{"formula": "ErF₄Ho₃O₁₂Se₄", "sg": "Cc", "xc": "ML-r²SCAN shifted to the HSE06 gap", "remark": "4f levels left out", "predicted energy difference ΔE (absorption onset minus band gap) [eV]": 0.08}
{"formula": "Cl₃Cs₂O₂Tl₅", "sg": "I4/mmm", "xc": "ML-r²SCAN+SOC", "k-linear spin-splitting coefficient of the valence band [eV Å]": 0.000}
{"formula": "Ag2FeYO4", "sg": "P2/m", "xc": "ML-r²SCAN and HSE06", "ΣI_IR [km/mol]": 5772}
{"formula": "Hf2Cu3", "sg": "Cmcm", "xc": "ML-r2SCAN", "interband ε_2 at 0.75 eV": 49}